Estimated by a model fitted to DFT

1. cubic YbPd (110) covered by hexagonal WC (101̄1): estimated r²SCAN+rVV10 W_sep 2.66 J/m2
2. hexagonal NiAs (101̄0) covered by hexagonal NbSe₂ (0001): estimated r²SCAN+rVV10 W_sep 0.49 J/m2
3. tetragonal Sn (100) covered by cubic Pt (110): estimated r²SCAN+rVV10 W_sep 3.69 J/m2
4. cubic YbHg (111) covered by tetragonal TaP (101): estimated r²SCAN+rVV10 W_sep 2.18 J/m2
5. monoclinic HgCdO₂ (111̄) covered by orthorhombic InS (010): estimated r²SCAN+rVV10 W_sep 0.78 J/m2
6. cubic Ta (110) covered by orthorhombic WTe₂ (001): estimated r²SCAN+rVV10 W_sep 1.68 J/m2
7. cubic Ta₃Al₂C (100) covered by cubic Ni (100): estimated r²SCAN+rVV10 W_sep 4.71 J/m2
8. cubic Cr (100) covered by cubic PdCu₃ (110): estimated r²SCAN+rVV10 W_sep 3.68 J/m2